These calculated values have been blurred a little, so none is exact

monoclinic ZrO₂ [P2₁/c], Siᵢ diffusion, q=+4 by approximate DFT (r2SCAN) → ΔEm for migration in the (1 0 0) plane 2.28 eV
monoclinic HfO₂ [P2₁/c], Nb_Hf-Sc_Hf pair by approximate hybrid DFT (HSE06) → association energy for (Nb_Hf–Sc_Hf)⁻² from Nb_Hf⁻¹ + Sc_Hf⁻¹ (energy released on pairing) -0.24 eV
zircon-type HfSiO₄, B_Si-F_O pair by approximate hybrid DFT (HSE06) → ε(+1/0) − Ev 0.63 eV
θ-Al₂O₃ [C2/m], Auᵢ diffusion, q=+1 by approximate hybrid DFT (HSE06) → barrier to migration in the [0 1 0] direction 0.68 eV
alpha-quartz SiO₂, V_O-Hᵢ pair by approximate hybrid DFT (HSE06) → Ec − ε(+1/-1) 2.51 eV
GaAs, As_Ga-Mg_Ga pair by approximate hybrid DFT (HSE06) → ε(0/-1) − Ev 0.9 eV
4H-SiC [P63mc], Ga on Si's site next to vanadium (V, which isn't a vacancy) on Si's site by approximate hybrid DFT (HSE06) → association energy for Fermi level in the middle of the gap (energy released on pairing) -0.02 eV
beta-Ga₂O₃ [C2/m], Ge_Ga-S_O pair by approximate hybrid DFT (HSE06) → association energy for Fermi level at the conduction band minimum (energy released on pairing) -0.2 eV
Si, C_Si-P_Si pair by approximate hybrid DFT (HSE06) → ε(0/-1) − Ev 0.99 eV
HfZrO4 [Pc], Al on Zr's site next to a vacancy of O, an ordered alloy by approximate hybrid DFT (HSE06) → association energy for (Al_Zr–V_O)⁰ from Al_Zr⁻¹ + V_O⁺¹ (energy released on pairing) 0.83 eV
GaP, Si–vacancy pair moving on the Ga sublattice, q=-2 by approximate hybrid DFT (HSE06) → Em (3D) 2.85 eV
bulk 2H-MoS₂ [P6₃/mmc], Fᵢ diffusion, q=-1 by approximate DFT (r2SCAN) (remark: r2SCAN's barrier changed by -0.11 eV from the smaller supercell to the larger, so it may not be converged in the cell's size) → ΔEm for migration in the (0 0 1) plane 1.15 eV
MgO, F_O-Ti_Mg pair by approximate hybrid DFT (HSE06) → association energy for neutral pair from neutral constituents (energy released on pairing) 0.45 eV
GaN, O_N-Fᵢ pair by approximate hybrid DFT (HSE06) (remark: O_N–F_i(+2) can rearrange into a lower defect; F_i can rearrange into a lower defect) → association energy for (O_N–Fᵢ)⁺² from O_N⁺¹ + Fᵢ⁺¹ (energy released on pairing) -0.6 eV